Approximate values from a learned model for real and hypothetical materials (not calculations)

We ran ML-r2SCAN+rVV10 with HSE06 band edges on lithiophosphate-structured Li₃PO₄(010) with a Ni(001) overlayer and found that its barrier height Φ_Bn is 4.11 eV.

We ran ML-r2SCAN+rVV10 with HSE06 band edges on HfO₂(−111) (baddeleyite type) with a Co(0001) overlayer and found that its barrier height Φ_Bn is 2.09 eV.

We ran ML-r2SCAN+rVV10 with HSE06 band edges on Zr-terminated orthorhombic perovskite-structured CaZrO₃(010) with an Al(001) overlayer and found that its barrier height Φ_Bn is 1.51 eV.

When wurtzite-structured BeO(10−10) with a Hf(0001) overlayer is calculated with ML-r2SCAN+rVV10 with HSE06 band edges, the barrier height Φ_Bn is 4.65 eV.

We ran ML-r2SCAN+rVV10 with HSE06 band edges on ZrO₂(210) (polar orthorhombic hafnia type) with an Al(001) overlayer and found that its barrier height Φ_Bn is 1.34 eV.

We ran ML-r2SCAN+rVV10 with HSE06 band edges on trigonal boria-structured B₂O₃(01−11) with a Sn(100) overlayer and found that its barrier height Φ_Bn is 3.02 eV.

When lithium niobate-structured LiNbO₃(11−20) with a Pt(001) overlayer is calculated with ML-r2SCAN+rVV10 with HSE06 band edges, the barrier height Φ_Bn is 1.50 eV.

We ran ML-r2SCAN+rVV10 with HSE06 band edges on K(110) on SrHfO3(001) (orthorhombic perovskite structure) and found that its barrier height Φ_Bn is 1.01 eV.

When paratellurite-structured TeO₂(101) with a Ta(110) overlayer is calculated with ML-r2SCAN+rVV10 with HSE06 band edges, the barrier height Φ_Bn is 1.67 eV.

We ran ML-r2SCAN+rVV10 with HSE06 band edges on rock salt-structured ScN(001) with a CuAu(101) overlayer and found that its barrier height Φ_Bn is 0.00 eV.

When NiAl(110) on SnO2(110) (rutile structure) is calculated with ML-r2SCAN+rVV10 with HSE06 band edges, the barrier height Φ_Bn is -0.32 eV.

We ran ML-r2SCAN+rVV10 with HSE06 band edges on HfO₂(100) (polar orthorhombic hafnia type) with a Pd(111) overlayer and found that its barrier height Φ_Bn is 2.50 eV.

When orthorhombic perovskite-structured YAlO₃(010) with a Mg(0001) overlayer is calculated with ML-r2SCAN+rVV10 with HSE06 band edges, the barrier height Φ_Bn is 2.99 eV.

We ran ML-r2SCAN+rVV10 with HSE06 band edges on CuPd(110) on KMgF3(110) (cubic perovskite structure) and found that its barrier height Φ_Bn is 3.88 eV.

We ran ML-r2SCAN+rVV10 with HSE06 band edges on Ca(111) on LaOBr(001) (matlockite structure) and found that its barrier height Φ_Bn is 0.50 eV.

We ran ML-r2SCAN+rVV10 with HSE06 band edges on Cu(001) on TiO2(110) (rutile structure) and found that its barrier height Φ_Bn is 0.46 eV.